Learned estimates of DFT results (not first-principles results).

[ML-r²SCAN] Cu2ZrIn in P63/mmc: bulk modulus = 128 GPa
[ML-r²SCAN] Sc2N in R-3m, #166, neutral vacancy on the nitrogen sublattice, at the N-rich extreme: formation energy = 4.9 eV
[ML-r²SCAN] Mg2UGeP6Pb10O28 in C2/c, #15 (remark: without LO-TO splitting): highest zone-center phonon = 1081 cm⁻¹
[ML-SCAN] AlRhO3 in Cmcm, #63: estimated band gap = 1.8 eV